Machine-learning estimates, not calculations

[ML-r²SCAN+rVV10] C40 NbGe2(0001)/hexagonal Na3As(10-10) interface (remark: this method failed a lab check: work of separation): work of separation = 1.01 J/m²
[ML-r²SCAN+rVV10] tetragonal BaHI(001)/cubic KBr(110) interface: work of separation = 0.17 J/m²
[ML-r²SCAN+rVV10] hexagonal Ni3N(11-21)/orthorhombic Li2PdO2(001) interface (remark: this method failed a lab check: work of separation): work of separation = 0.99 J/m²
[ML-r²SCAN+rVV10] tetragonal Sn(110)/orthorhombic Na2PtO2(010) interface (remark: this method failed a lab check: work of separation): work of separation = 0.89 J/m²
[ML-r²SCAN+rVV10] WO3(001) (monoclinic tungsten trioxide type) covered by Sc(0001) (remark: this method failed a lab check: a work of adhesion's change between two substrates): work of separation = 4.02 J/m²
[ML-r²SCAN+rVV10] 2H-AgAlO2(10-10)/orthorhombic CaNb2O4(100) interface: work of separation = 1.63 J/m²
[ML-r²SCAN+rVV10] tetragonal Ti5Si4(101)/cubic ScAuSn(110) interface (remark: this method failed a lab check: work of separation): work of separation = 2.63 J/m²
[ML-r²SCAN+rVV10] α2-Ti3Al(0001)/cubic PrB6(111) interface: work of separation = 3.89 J/m²